Values estimated by a neural network for real and hypothetical materials

At the ML-r2SCAN level, BiYLiNO2 [Cc] shows a high-frequency relative permittivity of 5.65. At the ML-r2SCAN level, the amorphous SiO2/HfO2 interface modified by an oxide layer of 75 at.% Mg and 25 at.% Tc on a cation basis (remark: a learned potential made the glass; this method failed a lab check; the HfO2 is largely crystalline) shows a gate threshold voltage shift of -0.326 V. According to ML-r2SCAN+rVV10, the (001) face of rubidium gallium antimonide Rb2GaSb2 [Pnma] has an ionization potential of 2.96 eV. At the ML-PBEsol level, CaTe6Bi2 [P-3m1] shows an estimated E_gap of 0.00 eV.